Machine-learning estimates, not calculations

Formula; Space group; Case; Method; Result
wurtzite GaN; -; Li replacing a Ga atom paired with Y at a Ga site; estimated HSE06; binding energy (positive if they attract) (between neutral defects) 0.35 eV
β-Ga2O3; -; complex of yttrium at a gallium site and interstitial gallium; ML-estimated HSE06; binding energy evaluated at the conduction band's bottom 0.23 eV
bulk 2H-WS2; -; Fe on W's site next to interstitial F; ML-estimated HSE06; binding energy (positive if they attract) (Fe_W(-2) + F_i(-1) → Fe_W–F_i(-3)) -0.88 eV
In0.5Ga0.5As, with In and Ga in alternate (001) planes (the real alloy is mostly random); -; Y on the In sublattice next to Mo on the In sublattice; surrogate HSE06; binding energy (positive if they attract) (Mo_In(+1) + Y_In(0) → Mo_In–Y_In(+1)) 0.04 eV
α-quartz SiO2; -; Zn atom occupying a Si site beside Ge on the Si site; ML-HSE06; complex binding energy, Ge_Si(0) + Zn_Si(-2) → Ge_Si–Zn_Si(-2) 0.06 eV
monoclinic HfO2; P21/c; nearest-neighbor pair of Re on the Hf site and an Al atom occupying a Hf site; ML-HSE06; binding energy for Al_Hf(-1) + Re_Hf(0) → Al_Hf–Re_Hf(-1) 0.09 eV
wurtzite AlN; -; As_N-As_N pair; ML-estimated HSE06; binding energy (positive if they attract) (As_N(+1) + As_N(+2) → As_N–As_N(+3)) 0.98 eV
monoclinic ZrO2; -; Ti at a Zr site next to a Zn_Zr substitution; estimated HSE06; binding energy (Fermi level at the host's own trapped hole's level) 0.09 eV
α-Al2O3; -; nearest-neighbour configuration of the La-on-Al substitution and Mo on the Al sublattice; ML-predicted HSE06; binding energy at E_F = the conduction band's bottom 0.73 eV
zinc-blende InP; F-43m; first-neighbour pair formed by Te at a site normally held by P and interstitial Cr; ML-estimated HSE06; charge-conserving binding energy for Te_P(+1) + Cr_i(+1) → Te_P–Cr_i(+2) -0.29 eV
silicon; -; Sb on the Si site paired with a Fe interstitial; surrogate HSE06; binding energy (positive if they attract) (Fermi level at the valence band's top) -0.4 eV
rutile GeO2; -; Be on the Ge site paired with Mo substituting for Ge; ML-estimated HSE06; binding energy of the -1 complex 1.28 eV
4H-SiC; -; F on C's site next to S on Si's site; surrogate HSE06; binding energy (positive if they attract) (Fermi level at the conduction band's bottom) 2.99 eV
bulk hexagonal BN; -; Ca at a site normally held by B and an extra O atom between lattice sites on neighbouring sites; surrogate HSE06; pair binding energy at total charge +1 2.24 eV
HfZrO4; Pc; one H atom in an interstitial position directly beside interstitial Cr, an ordered alloy; estimated HSE06; energy lowering upon pairing, Cr_i(+3) + H_i(+1) → Cr_i–H_i(+4) -0.33 eV
InGaZnO4; P2/m; Be_In-Zn_i pair, an ordered alloy; estimated HSE06; binding energy of the complex formed via Be_In(-1) + Zn_i(+2) → Be_In–Zn_i(+1) 2.23 eV
wurtzite ZnO; -; Zn monovacancy and one Sc atom in place of a host Zn atom side by side; estimated HSE06; energy lowering upon pairing, Sc_Zn(+1) + v_Zn(0) → Sc_Zn–v_Zn(+1) 0.32 eV
β-Si3N4; -; Sn at a Si site paired with a V_Si vacancy; surrogate HSE06; reaction energy gain for Sn_Si(0) + v_Si(-4) → Sn_Si–v_Si(-4) 0.65 eV
wurtzite BeO; -; Zn on Be's site next to Zr on Be's site; estimated HSE06; E_B (neutral) 0.69 eV
hexagonal La2O3; P-3m1; nearest-neighbor pair of a Zr_La substitution and a F atom occupying an O site; ML-estimated HSE06; complex binding energy for total charge -2 0.32 eV
SiGe, ordered as zinc blende (the real alloy is random); -; carbon atom occupying a silicon site next to fluorine replacing a silicon atom; surrogate HSE06; energy gain upon C_Si(0) + F_Si(-1) → C_Si–F_Si(-1) 0.44 eV
zinc-blende CdTe; -; complex of a Mg_Cd substitution and Mn in place of one Cd atom; ML-HSE06; binding energy (positive if they attract) (Mg_Cd(0) + Mn_Cd(-1) → Mg_Cd–Mn_Cd(-1)) 0.03 eV
bixbyite In2O3; -; Te on O's site next to interstitial F; surrogate HSE06; binding energy of the pair in charge state +5 2.48 eV
2H-WSe2; P63/mmc; Na on W's site next to interstitial Cl; estimated HSE06; binding energy (attraction positive) for Na_W(-1) + Cl_i(+1) → Na_W–Cl_i(0) 1.65 eV